Machine-learning estimates, not calculations

- Pd(001)/WSi2(101): ML-predicted r2SCAN+rVV10 (remark: this method has passed no lab check, and failed one on pairs that react) work of separation 4.3 J/m²
- cubic YMg(100)/orthorhombic YGe3(010): ML-predicted r2SCAN+rVV10 work of separation 2.9 J/m²
- trigonal Ag2F(10-10)/tetragonal Ba2ZnN2(001): ML-predicted r2SCAN+rVV10 (remark: this method failed a lab check: work of separation) work of separation 1.6 J/m²
- orthorhombic Pd2B(110)/fcc Ag(111): ML-predicted r2SCAN+rVV10 work of separation 2.1 J/m²
- P-3m1 MgAl2C2(0001) on Fm-3m Li2O(111): ML-predicted r2SCAN+rVV10 work of separation 1.8 J/m²
- cubic Ca(100)/cubic ZnSe(100): ML-predicted r2SCAN+rVV10 (remark: this method failed a lab check: work of separation) work of separation 2.5 J/m²
- monoclinic MoO2(100)/cubic LaRh2(111): ML-predicted r2SCAN+rVV10 work of separation 2.1 J/m²
- orthorhombic PtGe2(101)/tetragonal HgCdTe2(100) [zincblende (110)]: ML-predicted r2SCAN+rVV10 (remark: this method failed a lab check: work of separation) work of separation 0.8 J/m²
- monoclinic ScTaO4(110)/monoclinic ZrS3(001): ML-predicted r2SCAN+rVV10 work of separation 0.4 J/m²
- cubic FeNi3(100)/β-Mn-type Mo3Al2C(100): ML-predicted r2SCAN+rVV10 work of separation 4.7 J/m²
- L12 ThRh3(110)/tetragonal Ta2Ni(110): ML-predicted r2SCAN+rVV10 work of separation 5.8 J/m²
- CuZn(110) on Ta2Si(112) (CuAl2 structure): ML-predicted r2SCAN+rVV10 (remark: this method has passed no lab check, and failed one on pairs that react) work of separation 3.2 J/m²